ML-DFT-r2SCAN predicts that LaHfZn17 in R3m has a D(EF) with spin-orbit interaction of 0.196 per eV per atom.